{"compound": "CsHgAlTe₃", "space_group": "No. 15", "method": "ML-DFT (r2SCAN)", "ΔHf [eV/atom]": -0.73}
{"compound": "Mn7F9", "space_group": "Pmma", "system": "at 300 K", "method": "ML-DFT (r2SCAN)", "phonon thermal conductivity of the isotopically pure crystal [W/m-K]": 2.90}
{"compound": "Sb(0001) on Hf-ended SrHfO3(101) (orthorhombic perovskite structure)", "method": "ML-r²SCAN+rVV10", "remark": "this method failed a lab check", "interfacial work of separation [J/m2]": 0.44}
{"compound": "As₀.₈₇Ti₀.₁₃ glass", "method": "ML-DFT (r2SCAN)", "remark": "a learned potential made the glass", "static relative permittivity εr": 17.5}
{"compound": "NaGa₂F₆", "space_group": "No. 136", "method": "ML-r²SCAN, from the Fermi surface", "directionally averaged Drude plasma energy [eV]": 2.77}
{"compound": "tetragonal CuGaTe₂(110) on top of fcc Cu(110), fit 2", "method": "ML-r²SCAN+rVV10", "remark": "this method failed a lab check", "interfacial work of separation [J/m2]": 1.72}
{"compound": "YMgAlTiO₆", "space_group": "No. 73", "method": "ML-hybrid DFT (HSE06)", "estimated VBM–CBM gap [eV]": 4.75}
{"compound": "Tl2SiS3", "space_group": "P-1", "method": "ML-r²SCAN and r²SCAN+rVV10", "electronic dielectric constant": 6.20}